These calculated values have been blurred a little, so none is exact

crystal & space group & case & functional & remark & result \\
\hline
wurtzite GaN & P63mc & single Ca atom replacing Ga immediately neighbouring Mn substituting for Ga & approximate HSE06 & - & transition level above valence band (-1/-2) 2.01 eV \\
HfO2 & Pca21 & Si_Hf substitution next to Ti at a Hf site & approximate HSE06 & - & neutral binding energy 0.77 eV \\
periclase (MgO) & - & empty Mg lattice site as a nearest neighbour of Ga substituting for Mg & approximate HSE06 & - & complex binding energy for total charge +1 0.4 eV \\
Sc2O3 & - & Br interstitial in the -1 charge state, bixbyite & approximate r2SCAN & In r2SCAN a form with the displaced host atom further from the guest, or the host further rearranged, lies up to 1.2 eV below the lowest compact form & activation energy for migration (in all three dimensions) 1.94 eV \\
beta-Ga2O3 & C2/m & complex of the Ga vacancy and the S-on-O substitution at nearest-neighbour separation & approximate HSE06 & S_O–v_Ga can rearrange into a lower defect; v_Ga can rearrange into a lower defect & binding energy (positive if they attract) (S_O(0) + v_Ga(0) → S_O–v_Ga(0)) 4.29 eV \\
θ-Al2O3 & - & complex of Hf occupying one Al site and a single Al vacancy at nearest-neighbour separation & approximate HSE06 & - & thermodynamic +1/0 level above the valence band 0.98 eV \\
4H-SiC & - & Si on C's site next to interstitial N & approximate HSE06 & Si_C–N_i can rearrange into a lower defect; N_i can rearrange into a lower defect & Fermi-level-dependent binding energy at mid-gap 1.34 eV \\
monoclinic ZrO2 & - & one C atom in place of a host O atom with Ca substituting for Zr as its nearest neighbour & approximate HSE06 & the host may rearrange around C_O–Ca_Zr(+2) & +4/+2 charge-state transition energy above the VBM 2.32 eV \\
wurtzite AlN & P63mc & Y substituting for Al immediately neighbouring the Si-on-Al substitution & approximate HSE06 & - & energy released by the reaction Si_Al(-1) + Y_Al(0) → Si_Al–Y_Al(-1) 0.43 eV \\
rutile GeO2 & - & nitrogen at an oxygen site beside nitrogen at an oxygen site & approximate HSE06 & - & E_B (neutral) -0.09 eV \\
CuAu-I ordered InGaAs2 & - & missing In atom beside Be on the Ga site, an ordered alloy & approximate HSE06 & Be_Ga–v_In(-3) can rearrange into a lower defect; Be_Ga–v_In can rearrange into a lower defect; at or just beyond a band edge in HSE06 & CBM-referenced depth of ε(-2/-3) -0.3 eV \\
InGaZnO4 & P2/m & H_i interstitial beside a vacancy on the In site, an ordered alloy & approximate HSE06 & - & E(-1/-2) − E_VBM 0.7 eV \\
HfZrO4 & Pc & W in interstitial configuration [+2], ordered ferroelectric & approximate HSE06 & - & migration enthalpy (along [0 0 1]) 3.35 eV \\
diamond cubic Si & - & Si interstitial in the first coordination shell of Se at a site normally held by Si & approximate HSE06 & Se_Si–Si_i(0) has rearranged away from the named sites & neutral binding energy 3.65 eV \\
α-quartz SiO2 & - & S on O's site next to interstitial Cu & approximate HSE06 & - & fixed-charge binding energy (q = +1) 0.53 eV \\
α-CaF2 & - & one H atom in an interstitial position as a nearest neighbour of the H_i defect & approximate HSE06 & - & binding energy of the -2 complex 0.02 eV \\
h-BN & P63/mmc & H_i defect adjacent to N at a site normally held by B & approximate HSE06 & at or just beyond a band edge in HSE06 & E(+2/+1) − E_VBM 0.08 eV \\
β-Si3N4 & - & first-neighbour pair formed by substitutional O on the N site and Si on the N sublattice & approximate HSE06 & - & CBM-referenced depth of ε(+2/0) 3.6 eV \\
cubic In2O3 & - & N occupying one O site and the Ti-on-In substitution side by side & approximate HSE06 & - & energy of the +2/0 transition above the valence band top 1.82 eV \\
ZnTe & F-43m & vacancy-mediated P diffusion, zinc-blende, on Te's site, paired with a vacancy of Te, charge +1 & approximate r2SCAN & - & kinetic barrier to long-range diffusion (in all three dimensions) 2.74 eV \\
bulk 2H-MoS2 & - & H interstitial as a nearest neighbour of Nb occupying one Mo site & approximate HSE06 & - & complex binding energy, Nb_Mo(-1) + H_i(+1) → Nb_Mo–H_i(0) 0.77 eV \\
diamond-cubic Ge & Fd-3m & substitutional Sb on the Ge site adjacent to Sb at a site normally held by Ge & approximate HSE06 & - & binding energy of the neutral pair -0.13 eV \\